* NiSi2(110)/1L-GeS junction: ML-r2SCAN+rVV10 unrelaxed work of separation W_sep 0.6 J/m2